{"formula": "Rb2PtAs2", "sg": "Cmcm", "case": "(011) surface", "xc": "ML-r²SCAN+rVV10", "surface energy [J m-2]": 0.36}
{"formula": "phosphorus (P)", "sg": "Cmce, orthorhombic", "case": "single titanium impurity atom", "xc": "ML-r²SCAN+rVV10", "solution energy E_sol (elemental solute reference) [eV]": -0.66}
{"formula": "Ba2ZnSbN", "sg": "P2_1/m, monoclinic", "xc": "ML-r²SCAN and r²SCAN+rVV10", "clamped-ion dielectric permittivity ε(∞)": 8.8}
{"formula": "BiSb3(PO4)6", "sg": "P-4, tetragonal", "xc": "ML-r2SCAN", "electron effective mass m* [m0]": 1.21}
{"formula": "Hf2PdCu3", "sg": "P4mm", "xc": "ML-r2SCAN", "G [GPa]": 58}
{"formula": "Cu2VO2F", "sg": "Cmcm, orthorhombic", "xc": "ML-r²SCAN+U", "formation energy [eV per atom]": -1.60}
{"formula": "barium calcium tungsten oxide BaCaW2O8", "sg": "P-1, triclinic", "xc": "ML-HSE06", "predicted electronic band gap [eV]": 5.78}
{"formula": "amorphous Ba42B30Si28 oxide", "xc": "ML-r²SCAN+rVV10", "remark": "a learned potential made the glass", "energy of formation ΔEf [eV per atom]": -3.04}
{"formula": "a-Sb–Te–Se (39 at.% Sb, 38 at.% Te and 23 at.% Se)", "xc": "ML-r²SCAN+rVV10", "remark": "a learned potential made the glass", "Young's modulus [GPa]": 20.1}
{"formula": "Cu2CdB2O6", "sg": "P2_1/c, monoclinic", "case": "temperature: 300", "xc": "ML-r2SCAN", "isotopically pure average lattice thermal conductivity at 300 K (r2SCAN, BTE) [W/(m·K)]": 2.63}
{"formula": "film of Pt2Si on In2AsP(001)", "xc": "ML-r²SCAN with HSE06 band edges", "remark": "this method failed a lab check", "φBn [eV]": 0.04}
{"formula": "C17H14S2I2O2", "sg": "P-1, triclinic", "xc": "ML-r²SCAN+rVV10", "hole effective mass mh* [m0]": 6.4}
{"formula": "amorphous Sb84La16 oxide", "xc": "ML-r2SCAN", "remark": "a learned potential made the glass", "per-atom formation energy [eV per atom]": -2.02}
{"formula": "TaB2(10-12) (P6/mmm) contact on Li2Te(111) (Fm-3m), coincidence cell 2", "xc": "ML-r²SCAN+rVV10 with HSE06 band edges", "remark": "this method failed a lab check", "φBn [eV]": 0.93}
{"formula": "yttrium titanium manganese nitride YTi7MnN7", "sg": "Pmmn, orthorhombic", "xc": "ML-PBEsol", "incompressibility [GPa]": 234}
{"formula": "Cs2KMoOF5", "sg": "P-1, triclinic", "case": "(1-12) slab", "xc": "ML-r2SCAN", "surface energy [J m-2]": 0.29}